Properties predicted by machine learning

Formula, Symmetry, Method, Estimated energy band gap [eV]
triclinic Ba7RaAg8Bi8Te24, "P-1, #2", ML-hybrid DFT (HSE06), 1.07
Hf2Ti9PoN14, P42/nmc, ML-hybrid DFT (HSE06), 0.00
TlHgInTe4, I-4, ML-DD-r2SCANH with spin-orbit coupling, 0.79
triclinic Al5Rh(BO3)6, "P1, #1", ML-hybrid DFT (HSE06), 4.29
monoclinic Nb3N2, "C2/m, #12", ML-hybrid DFT (HSE06), 0.00
monoclinic CaB6TeCO10, "Cm, #8", ML-hybrid DFT (HSE06), 4.48
monoclinic Co5Cr3S16, "Cm, #8", ML-hybrid DFT (HSE06), 0.00
monoclinic Li2NpGe4N5, "P21/m, #11", ML-hybrid DFT (HSE06), 1.62
triclinic Na2ZnGeTe4, "P-1, #2", ML-G0W0 with spin-orbit coupling, 1.60
rhombohedral GaSbO3, "R-3, #148", ML-G0W0 with spin-orbit coupling, 4.98
orthorhombic Te2HgGeSe4, "Fmm2, #42", ML-HSE06 with spin-orbit coupling, 0.69
P2Te, C2/m, ML-hybrid DFT (HSE06), 0.00